Machine-learning estimates, not calculations

At the ML-predicted hybrid DFT (HSE06) level, interstitial H next to interstitial Mn in rutile TiO2 (P42/mnm) (remark: shallow levels aren't counted) shows a (3+/2+) defect level below the bottom of the conduction band of 1.17 eV.

According to ML-estimated hybrid DFT (HSE06), silver on the aluminum site adjacent to gallium on the aluminum site in wurtzite aluminum nitride (P63mc, No. 186) (remark: shallow levels aren't counted) has a (0/-) defect level below the bottom of the conduction band of 4.38 eV.

According to surrogate hybrid DFT (HSE06), a germanium divacancy in alpha-quartz germanium dioxide (remark: shallow levels aren't counted) has a (0/-) defect level below the bottom of the conduction band of 2 eV.

At the ML-estimated hybrid DFT (HSE06) level, beryllium on the lanthanum site adjacent to a native oxygen interstitial in A-lanthanum oxide (remark: shallow levels aren't counted) shows a (0/-) defect level below the bottom of the conduction band of 3.93 eV.

At the ML-predicted hybrid DFT (HSE06) level, chlorine on the oxygen site adjacent to scandium on the yttrium site in bixbyite yttrium oxide (remark: shallow levels aren't counted) shows a (2+/+) defect level below the bottom of the conduction band of 5.29 eV.

According to ML-estimated hybrid DFT (HSE06), Ge on Si's site next to Zn on Si's site in β-Si3N4 (P63/m) (remark: shallow levels aren't counted) has a (2-/4-) defect level below the bottom of the conduction band of 0.33 eV.

According to surrogate hybrid DFT (HSE06), P on B's site next to P on B's site in BN (F-43m) (remark: shallow levels aren't counted) has a (4+/2+) defect level below the bottom of the conduction band of 3.21 eV.

At the ML-estimated hybrid DFT (HSE06) level, Zr on Ga's site next to interstitial F in beta-Ga2O3 (C2/m) (remark: shallow levels aren't counted) shows a (+/0) defect level below the bottom of the conduction band of 3.35 eV.